The (101) surface of NaCa3Al5SiO13 (space group P1) (from the bulk band edges) was studied in ML-r²SCAN, where its CBM depth below vacuum equals 1.7 eV.
Within ML-r²SCAN+rVV10, Sb3P2Te (space group P6_3/mmc) is found to have an energy of cohesion of 2.9 eV atom⁻¹.
Rb4HgAsPS8 (space group P-1) was studied in ML-r²SCAN+rVV10 shifted to the HSE06 gap, where its estimated blueshift of the absorption onset from the bandgap equals 0.16 eV.
Within ML-r²SCAN, CaCoNi2P2 (space group P2/m) is found to have an average sound speed v_avg of 4.2 km/s.
NiH10As4O16 (space group P-1) was studied in ML-r²SCAN+U and HSE06, where its max. polar LO freq. equals 3443 1/cm.
HfIn4Ge6 (space group I-42m) was studied in ML-r²SCAN, where its ε_2^inter(1 eV) equals 47.
NiHfBr6 (space group R3) was studied in ML-r²SCAN+U+rVV10, where its elastic tensor component C11 equals 42 GPa.
Zr8Ir (space group I4/mmm) was studied in ML-r²SCAN (remark: probably metallic, and in good metals electrons carry most of the heat), where its minimum phonon thermal conductivity equals 0.54 W/mK.
ScCo12B6 (space group R-3m) was studied in ML-r²SCAN, where its elastic tensor component C11 equals 376 GPa.
Within ML-r²SCAN, the (101) surface of SrNi2Si (space group Pnma) is found to have an average surface stress (f_xx + f_yy)/2 (positive in tension) of 1.3 N/m.
Within ML-r²SCAN, ordered Al2.5In0.5Ni2 (space group P4/mmm) is found to have a spectral reflectance R(λ) at 450 nm of 56 %.
Hf4Ta4Sn6Pd (space group I222) was studied in ML-r²SCAN, where its Fermi velocity v_F (rms) equals 3.3 ×10⁵ m/s.
ordered HfMnRhGa0.5Al0.5 (space group P-4m2) was studied in ML-r²SCAN, where its total magnon bandwidth W_mag equals 127 meV.
Within ML-r²SCAN, RuFe3Si4 (space group Pmm2) is found to have a lowest free-carrier plasma energy of 1.3 eV.
C14H32S2O8As2 (space group P-1) was studied in ML-r²SCAN+rVV10, where its v_l equals 3.5 km/s.
Within ML-r²SCAN, ordered Na2.5Li2.5ReO6 (space group P2_1/c) (calculated at 300 K) is found to have a phonon frequency below which 50% of the heat is carried of 50 1/cm.